Machine-learning estimates, not calculations

At the ML-estimated HSE06 level, an extra, interstitial copper atom paired with an extra, interstitial sodium atom in zinc-blende SiGe [F-43m] (an ordered alloy) shows a complex binding energy with E_F at the conduction band's bottom of 0.69 eV.
According to ML-estimated HSE06, Zn at a C site next to a missing Si atom in 3C-SiC has a neutral-state association energy of 4.14 eV.
At the surrogate HSE06 level, La on Mg's site next to Li on Mg's site in B1 MgO shows a E_B (neutral) of 6.75 eV.
At the surrogate HSE06 level, Ba on the Hf sublattice as a nearest neighbour of an interstitial O atom in monoclinic HfO2 shows a pair binding energy (Ba_Hf(-2) + O_i(0) → Ba_Hf–O_i(-2)) of 0.97 eV.